Surrogate-model predictions

P63/mmc WB2(0001) on P6/mmm YGa2(11-20)
functional: ML-estimated r2SCAN+rVV10
work of separation: 3.76 J/m^2

IrGe(101) grown on MoC(101̄0)
functional: ML-estimated r2SCAN+rVV10
work of separation: 3.57 J/m^2

Ca(110) grown on ScAl₃(100)
functional: ML-estimated r2SCAN+rVV10
work of separation: 1.7 J/m^2

Pt₃Sn(111)/molybdenum disilicide-structured MoSi₂(110) interface
functional: ML-estimated r2SCAN+rVV10
remark: this method has passed no lab check, and failed one on pairs that react
work of separation: 3.56 J/m^2

NiSi₂(111) grown on CaAg(010)
functional: ML-estimated r2SCAN+rVV10
work of separation: 1.85 J/m^2

SrUO₄(011̄2) grown on RbYS₂(112̄0)
functional: ML-estimated r2SCAN+rVV10
work of separation: 0.85 J/m^2

ZrSiS(001) grown on hexagonal BN(0001)
functional: ML-estimated r2SCAN+rVV10
remark: this method failed a lab check: work of separation
work of separation: 0.35 J/m^2

Ce(001)/orthorhombic perovskite-structured YAlO₃(010) interface
functional: ML-estimated r2SCAN+rVV10
remark: this method failed a lab check: a work of adhesion's change between two substrates
work of separation: 2.91 J/m^2

ScPt(110) grown on tetragonal YSi₂(001)
functional: ML-estimated r2SCAN+rVV10
work of separation: 2.48 J/m^2

Nb₃Te(111) grown on Si(111)
functional: ML-estimated r2SCAN+rVV10
remark: this method failed a lab check: work of separation
work of separation: 3.73 J/m^2

Sc₅Si₃(101̄0) grown on Bi₂Al₄O₉(010)
functional: ML-estimated r2SCAN+rVV10
remark: this method failed a lab check: work of separation
work of separation: 2.74 J/m^2

C2/m NbAs2(10-1) on P63/mmc MoS2(0001)
functional: ML-estimated r2SCAN+rVV10
remark: this method failed a lab check: work of separation
work of separation: 0.34 J/m^2